Machine-learning estimates, not calculations

## P3121 BeF2(10-10) on R-3m TlSbTe2(0001)
ML-estimated r2SCAN+rVV10 results
work of separation: 0.3 J/m²

## Pm-3m TmAu(111) on P213 RhSi(111)
ML-estimated r2SCAN+rVV10 results
work of separation: 3.24 J/m²

## cubic TiRu(100) deposited on tetragonal Ca4As2O(001)
ML-estimated r2SCAN+rVV10 results
remark: this method failed a lab check: work of separation
work of separation: 1.98 J/m²

## Fm-3m Ag(111) on I4/mcm Zr2Ni(211)
ML-estimated r2SCAN+rVV10 results
work of separation: 2.75 J/m²

## cubic Co2MnSi(211) deposited on tetragonal tin(100)
ML-estimated r2SCAN+rVV10 results
work of separation: 2.29 J/m²

## cubic SrHg(100) deposited on tetragonal Th2N2Te(102)
ML-estimated r2SCAN+rVV10 results
remark: this method failed a lab check: work of separation
work of separation: 0.89 J/m²

## tetragonal molybdenum dioxide (001) deposited on cubic ErMg(100)
ML-estimated r2SCAN+rVV10 results
work of separation: 3.93 J/m²

## cubic TiTc(100) deposited on hexagonal SrAgP(10-14)
ML-estimated r2SCAN+rVV10 results
remark: this method failed a lab check: work of separation
work of separation: 2.64 J/m²

## cubic zirconium dodecaboride (111) deposited on trigonal tantalum hemicarbide (0001)
ML-estimated r2SCAN+rVV10 results
work of separation: 7.82 J/m²

## monoclinic HgCdO2(11-1) deposited on rhombohedral aluminum fluoride (11-20)
ML-estimated r2SCAN+rVV10 results
work of separation: 0.49 J/m²

## rhenium(0001) in contact with pentatungsten trisilicide (101) (W5Si3 type)
ML-estimated r2SCAN+rVV10 results
remark: this method has passed no lab check, and failed one on pairs that react
work of separation: 5.04 J/m²

## trigonal tantalum hemicarbide (01-11) deposited on tetragonal Hf5Te4(110)
ML-estimated r2SCAN+rVV10 results
work of separation: 1.96 J/m²

## P-3m1 TiSe2(0001) on Im-3m Nb(111)
ML-estimated r2SCAN+rVV10 results
work of separation: 2.3 J/m²

## F-43m GaN(100) on Pnma MgB4(100)
ML-estimated r2SCAN+rVV10 results
work of separation: 2.69 J/m²

## Pnma NiSi(001) on Pnma Cr3C(010)
ML-estimated r2SCAN+rVV10 results
work of separation: 4.74 J/m²

## P-6m2 ZrTe(10-10) on Fm-3m HoTe(100)
ML-estimated r2SCAN+rVV10 results
work of separation: 0.67 J/m²